Task: estimate the ML-HSE06+SOC result for the Ge0.71875Si0.28125/Ge0.1875Si0.8125 heterojunction on Si0.625Ge0.375(110) (remark: this method failed a lab check).
Answer: barrier height for holes going from Si0.28125Ge0.71875 to Si0.8125Ge0.1875 0.49 eV

Q: What does ML-HSE06+SOC give for the Zn0.9375Hg0.0625Te/ZnTe heterojunction on ZnTe(001) (remark: this method failed a lab check)?
A: The barrier height for holes going from Hg0.0625Zn0.9375Te to ZnTe is 0.07 eV.